## GaN/In₀.₁₈₇₅Al₀.₁₈₇₅Ga₀.₆₂₅N heterojunction on a (0001) Al₀.₃₇₅Ga₀.₆₂₅N substrate
ML-HSE06+SOC results
remark: this method failed a lab check
hole barrier from the first layer into the second: -0.1 eV

## amorphous Hf1O1.71N0.19 on monolayer MoS2
ML-r2SCAN with hybrid band edges results
remark: a learned potential made the glass; this method failed a lab check
electron barrier: 2.2 eV

## glassy BMgOxNy (B:Mg = 60:40, O:N = 43:57)
ML-r2SCAN with HSE06's shift results
remark: a learned potential made the glass; this method failed a lab check
predicted Tauc gap: 4.7 eV

## K1 Mg1 Ni1 O6 Os1 [P312]
ML-r2SCAN+U results
hole mass: 9 m_e

## SrSnO₃/KTa₀.₅Nb₀.₅O₃ heterojunction on a (001) AgNbO₃ substrate
an ML model of a dielectric-dependent hybrid+SOC results
remark: this method failed a lab check
hole barrier from the first layer into the second: -0.5 eV

## Ti8AlCu3 [P4/mmm]
ML-r2SCAN meta-GGA results
shear modulus: 60 GPa

## Co1 Fe1 H2 O4 [C2/m]
ML-r2SCAN+rVV10 results
hole mass: 2.9 m_e

## Bi1 Cd2 Lu1 O6 [R3̄], (0001) surface plane
ML-r2SCAN meta-GGA results
ionization potential: 6.2 eV

## Cu1 Po4 Pt2 [P2/m], neutral polonium-site vacancy (V_Po), Po-rich conditions
ML-r2SCAN+rVV10 results
formation energy: 1.6 eV

## GaP/Al₀.₃₁₂₅Ga₀.₆₈₇₅As₀.₆₂₅P₀.₃₇₅ heterojunction on a (001) GaAs substrate
ML-HSE06+SOC results
remark: this method failed a lab check
hole barrier from the first layer into the second: 0.0 eV

## β-Al0.75In0.5Ga0.75O3/β-Al0.75Ga1.25O3 on β-Al1.25In0.5Ga0.25O3(−201)
an ML model of a dielectric-dependent hybrid+SOC results
remark: this method failed a lab check
electron barrier from the first layer into the second: 0.3 eV

## Ba1 Cs2 O6 P2 [R3̄m]
ML-r2SCAN+rVV10 results
shear modulus: 24 GPa

## Ca1 F6 Zn2 [P3̄1m]
ML-r2SCAN meta-GGA results
static dielectric constant: 7

## amorphous Mo51Al29P20 oxide
ML-r2SCAN+rVV10 results
remark: a learned potential made the glass
density: 3.8 g/cm³

## Al1 O6 Tl2 Y1 [R3̄]
ML-HSE06 hybrid DFT results
predicted band gap: 2.6 eV

## melt-quenched amorphous Ni₀.₄₉Mo₀.₁₉Si₀.₃₂
ML-r2SCAN meta-GGA results
remark: a learned potential made the glass
density: 7.7 g/cm³

## Sc2Ir [I41/amd], (101) surface
ML-r2SCAN meta-GGA results
work function: 3.0 eV

## KLi3TiSbS3 [Imm2], P on S's site, in the growth that favours it most
ML-r2SCAN+rVV10 with HSE06 band edges results
remark: further charges may be stable
formation energy with Fermi level in mid gap: 0.9 eV

## Zn (101̄0)/single-layer PtS₂
ML-r2SCAN+rVV10 results
unrelaxed work of separation: 0.5 J/m²

## H4 Rb6 S1 [Cmcm], (001) surface plane, from the bulk band edges
ML-r2SCAN+rVV10 results
ionization potential: 3.1 eV

## Sr5Sb4O16 [P-1]
ML-r2SCAN meta-GGA results
electronic permittivity: 3.6

## Al2 Ni9 Sc1 [P4/mmm]
ML-r2SCAN meta-GGA results
bulk modulus: 188 GPa

## glassy SiZrOxNy (Si:Zr = 84:16, O:N = 60:40)
ML-r2SCAN+rVV10 results
remark: a learned potential made the glass
density: 3.1 g/cm³

## BiMg2InO6 [R3]
ML-r2SCAN meta-GGA results
hole mass: 5 m_e

## Pd₂Si on a ZnSe (001) substrate
ML-r2SCAN meta-GGA results
interface energy: 1.2 J/m²

## CsCl-type PrCd (100) on a hexagonal CdSe (0001)A substrate
ML-r2SCAN+rVV10 with HSE06 band edges results
remark: this method failed a lab check; 4f levels left out
electron barrier: -0.3 eV

## Zn₀.₉₃₇₅Cd₀.₀₆₂₅S₀.₃₇₅Te₀.₆₂₅/Al₀.₈₁₂₅Ga₀.₁₈₇₅As heterojunction on a (001) InP substrate
ML-HSE06+SOC results
remark: this method failed a lab check
electron barrier from the first layer into the second: -0.1 eV

## PuTl3V4Br9Cl5 [P63/mmc], (10-11) surface
ML-r2SCAN+rVV10 results
ionization potential: 5.0 eV

## O5 S1 Sb1 [P1̄]
ML-r2SCAN meta-GGA results
static dielectric constant: 21

## glassy Tl₀.₂₅Si₀.₂S₀.₅₅
an ML model of a learned potential results
density: 3.5 g/cm³

## SbSBr (antimony sulfide bromide) [Pnma], (201) surface plane
ML-r2SCAN meta-GGA results
surface energy: 0.1 J/m²

## two-layer VSe₂Br₂
ML-r2SCAN+rVV10 results
remark: this method failed a lab check
work of separation: 0.23 J/m²